Machine-learning estimates, not calculations

Crystal  Space group  Case  Theory  Remark  Result
monoclinic ZrO2  P21/c  complex of one Nb atom in place of a host Zr atom and a single Se atom replacing O at nearest-neighbour separation  ML-HSE06  -  binding energy (Fermi level at the conduction band's bottom) 0.45 eV
4H-SiC  P63mc  1NN complex of an interstitial Si atom with the Ni-on-Si substitution  ML-estimated HSE06  -  charge-conserving binding energy for Ni_Si(-1) + Si_i(+2) → Ni_Si–Si_i(+1) 2.48 eV
zinc-blende InP  F-43m  nearest-neighbour pair of Si occupying one In site and Hf occupying one In site  surrogate HSE06  -  neutral binding energy -0.3 eV
α-quartz SiO2  -  Re occupying one Si site next to the Na interstitial  ML-estimated HSE06  -  fixed-charge binding energy (q = +2) -0.91 eV
Hf0.5Zr0.5O2 in hafnia's polar orthorhombic form, with Hf and Zr in alternate (001) planes  -  Ta atom occupying a Hf site next to W at a Hf site  estimated HSE06  -  charge-conserving binding energy for Ta_Hf(+1) + W_Hf(0) → Ta_Hf–W_Hf(+1) 0.14 eV
zinc-blende GaAs  F-43m  interstitial F next to interstitial Na  ML-HSE06  -  binding energy with pair and constituents neutral 1.78 eV
rutile TiO2  -  first-neighbour pair formed by one F atom in an interstitial position and Mg occupying one Ti site  surrogate HSE06  shallow levels aren't counted  E_C − ε(-1/-2) 2.57 eV
cubic Y2O3  -  1NN complex of Sr substituting for Y with substitutional Cd on the Y site  ML-estimated HSE06  -  defect-pair binding energy for Cd_Y(+1) + Sr_Y(0) → Cd_Y–Sr_Y(+1) 0.75 eV